## NaAlF4 in C2/c
ML-r²SCAN+SOC results
valence-band spin-splitting constant: 0.000 eV Å